Machine-learning estimates, not calculations

Crystal	Method	Remark	Work of separation W_sep [J m⁻²]
PbZrO3(001) (Pbam) with a Co2FeAl(100) (Fm-3m) overlayer	ML-estimated r2SCAN+rVV10	this method failed a lab check: work of separation	2.81
Hf2Si(211) (I4/mcm) with an Ir(100) (Fm-3m) overlayer	ML-estimated r2SCAN+rVV10	-	6.15
SrCl2(111) (Fm-3m) with an YZn(100) (Pm-3m) overlayer	ML-estimated r2SCAN+rVV10	this method failed a lab check: work of separation	0.48
YSi2(101) (I4_1/amd) with a TbMg(100) (Pm-3m) overlayer	ML-estimated r2SCAN+rVV10	-	2.65
Na(110)/VSi2(0001) interface	ML-estimated r2SCAN+rVV10	this method has passed no lab check, and failed one on pairs that react	1.07
P4/nmm LaOCl(001) on Pnma SrHfO3(010)	ML-estimated r2SCAN+rVV10	-	0.69
Au(111) on SrMoO3(110) (cubic perovskite structure)	ML-estimated r2SCAN+rVV10	this method has passed no lab check, and failed one on pairs that react	1.25
I4/mcm W2B(101) on R-3m RbLaS2(10-14)	ML-estimated r2SCAN+rVV10	this method failed a lab check: work of separation	1.35
Fm-3m NbN(100) on R-3c Ni3C(10-14)	ML-estimated r2SCAN+rVV10	-	3.35
CoAl2O4(100) (Fd-3m) with a CaNb2O4(100) (Pbcm) overlayer	ML-estimated r2SCAN+rVV10	-	1.8
LaRh2(100) (Fd-3m) with a Ta4AlC3(0001) (P6_3/mmc) overlayer	ML-estimated r2SCAN+rVV10	-	4.15
MgWO4(11-1) (P2/c) with a Co2B(110) (I4/mcm) overlayer	ML-estimated r2SCAN+rVV10	this method failed a lab check: work of separation	1.62